CsTeSe3 (space group P21/c), point defect F_Se by ML-r²SCAN+rVV10 with HSE06 band edges (remark: further charges may be stable) -> transition level above valence band (0/-1) 0.37 eV
ordered Hf0.75Zr0.25O2 (space group P1), point defect Nb_Hf by ML-HSE06 hybrid DFT (remark: further charges may be stable) -> transition level above valence band (0/-1) 4.22 eV